# Predictions of a model fitted to DFT for materials that may not exist (not calculations)

Calculations on rhombohedral La$_{2}$Mg$_{4}$Al$_{2}$W$_{5}$O$_{24}$ (R32) with ML-r²SCAN+U and HSE06 yield a R (below E$_{g}$) of 0.121. Calculations on Fm$\bar{3}$m Co$_{2}$FeAl (110) with a Pnma PtGe (001) overlayer with ML-r²SCAN+rVV10 yield a contact potential difference Φ(film) − Φ(substrate) of -0.08 eV. Calculations on tetragonal Mg$_{4}$Zr$_{3}$S$_{10}$ (I4/mmm) with ML-r²SCAN+rVV10 yield a conduction-band effective mass parallel to the ab plane of 0.34 m₀. With ML-DFT-r2SCAN, we obtain for tetragonal Al$_{13}$GaNiTe$_{3}$S$_{14}$ (P$\bar{4}$2m) a Fröhlich α (electrons) of 0.94.